Estimates, from a fitted model

Columns: ML-estimated band gap [eV]; ML-estimated Debye temperature θ_D [K]; ML-estimated bulk modulus [GPa]; ML-estimated total thermal conductivity [W/(m K)]
WCr3O6F3 | 2.49, 500, 140, 3.73
SnAl3.8In0.2Se7 | 2.82, 220, 29, 0.90
Nb3Ag3Pb4W5O28 | 3.00, 290, 90, 1.07
Pbcm La4Fe(BiSe5)2 | 0.59, 210, 56, 0.69
Zn0.07Hg0.93Te | 0.14, 140, 44, 1.07
TlGaSe0.8S1.2 | 2.26, 180, 34, 0.75
Cd3As1.3P0.7 | 0.19, 190, 58, 1.61
In4GeSe7 | 1.70, 190, 33, 0.92
Y0.15La0.85P | 0.45, 320, 80, 2.17
Ba0.15Ca0.85SiO3 | 6.99, 550, 100, 2.29
V0.95Ti0.05O2 | 0.74, 580, 180, 3.12
Ga3CsSe5 | 2.72, 180, 22, 0.91
Fm-3m NbGdSr2O6 | 4.02, 420, 140, 2.35
Ca4LiB3O9 | 6.49, 540, 80, 2.34
In0.74Sb1.26Se0.3 | 0.55, 170, 31, 1.74
Fe(AsO3)3 | 2.88, 400, 64, 5.2